Estimated by a model fitted to DFT

compound & system & method & remark & ε(+3/+2) referenced to the valence band edge [eV] \\
\hline
α-Al2O3 & Te in place of one O atom paired with Zn replacing an Al atom & ML-predicted HSE06 & shallow levels aren't counted & 1.16 \\